BaPd3S4 (No. 84)
functional: ML-r²SCAN
estimated band gap: 0.5 eV

Co14Ge3Mo3Pd18W2 (No. 123)
functional: ML-r²SCAN
estimated band gap: 0.0 eV

Pt7Rh5 (No. 25)
functional: ML-r²SCAN
estimated band gap: 0.0 eV

CaAs2 (No. 62)
functional: ML-r²SCAN
estimated band gap: 0.0 eV

IrLi3K2O6 (No. 12)
functional: ML-r²SCAN
estimated band gap: 0.0 eV

Pt5CdMn2 (No. 198)
functional: ML-r²SCAN
estimated band gap: 0.0 eV

RhPdZnIn (F-43m)
functional: ML-r²SCAN
estimated band gap: 0.0 eV

Fe2NaAs2 (No. 139)
functional: ML-r²SCAN
estimated band gap: 0.0 eV